Properties predicted by machine learning for materials that may not exist (not simulated directly).

* amorphous Ta42Pt29Ti29 oxide: ML-r²SCAN+rVV10 (remark: a learned potential made the glass) E 91 GPa
* VPb/a-Al$_2$O$_3$: ML-r²SCAN (remark: a learned potential made the glass) unrelaxed work of separation 0.29 J/m^2
* Sc13Mg2 (space group P42/nmc): ML-r²SCAN predicted bandgap 0.00 eV
* ML MoS$_2$ in contact with Ta(110): ML-r²SCAN+rVV10 unrelaxed work of separation W$_{sep}$ 2.43 J/m^2
* amorphous Si60Mg40 oxynitride with 25% N: ML-r²SCAN+rVV10 (remark: a learned potential made the glass) mass per unit volume 2.80 g/cm³
* glassy 67.2In$_2$O$_3$·20.7MgO·5.2Ga$_2$O$_3$·6.9WO$_3$: ML-r²SCAN+rVV10 (remark: a learned potential made the glass) mass per unit volume 6.54 g/cm³
* Al$_6$WO$_{12}$ (space group R-3), O interstitial (O$_{i}$), in the growth that favours it most: ML-r²SCAN with HSE06 band edges (remark: further charges may be stable) defect formation energy at mid-gap 4.07 eV
* amorphous Al97Zn3 oxide: ML-r²SCAN with HSE06's shift (remark: a learned potential made the glass; this method failed a lab check) predicted Tauc optical gap 5.31 eV
* B5C3Cl4 (space group R-3m), neutral Cl vacancy, Cl-rich: ML-r²SCAN formation energy E$_f$ 3.98 eV
* interface between Sc(0001) and N-terminated TaN(0001) (tungsten carbide structure): ML-r²SCAN+rVV10 (remark: this method failed a lab check) separation work 6.09 J/m^2
* SrNb$_3$In$_2$Ge$_7$Ir$_7$ (space group R-3m): ML-r²SCAN modulus of rigidity (G) 57 GPa
* H$_6$C$_3$N$_3$O$_5$ (space group R3m): ML-r²SCAN+rVV10 average electron effective mass 10.3 m₀
* BaPr$_2$CoS$_5$ (space group I4/mcm): ML-HSE06 with spin-orbit coupling where it matters, averaged at 300 K, over all directions average effective mass of holes with the HSE06 hybrid functional 1.42 m₀
* In$_{0.5}$Al$_{0.4375}$Ga$_{0.0625}$As/In$_{0.1875}$Ga$_{0.8125}$P$_{0.8125}$Sb$_{0.1875}$ interface (substrate: GaAs(110)): ML-HSE06+SOC (remark: this method failed a lab check) conduction band offset E$_c$(second layer) − E$_c$(first layer) 0.29 eV
* Ba3Sr2Zn2SnPdO11 (space group C2/c): ML-r²SCAN effective mass (holes) 4.0 m₀
* Sr$_4$In$_2$C(116) surface (space group I4$_1$/amd): ML-r²SCAN surface formation energy 0.59 J/m^2